{"compound": "Na₃TaO₄", "space_group": "Pmn2₁", "method": "ML-r2SCAN", "mean electron mass [m_e]": 0.55}
{"compound": "Zn₇HfN₆", "space_group": "Ibam", "method": "ML-r2SCAN", "mean electron mass [m_e]": 0.184}